Output of a DFT surrogate for possibly hypothetical materials (not calculations)

At the ML-DFT-r2SCAN level, amorphous SiO2/HfO2 with a mixed-oxide dipole layer (50% Ba, 50% Be) (remark: a learned potential made the glass; this method failed a lab check; the HfO2 is largely crystalline) shows a ΔVth of -0.830 V.
At the ML-DFT-r2SCAN level, amorphous SiO2/HfO2 with an oxide layer of Al, at 3.6×10¹⁴ cations/cm² (remark: a learned potential made the glass; this method failed a lab check; the HfO2 is largely crystalline) shows a ΔVth of 0.200 V.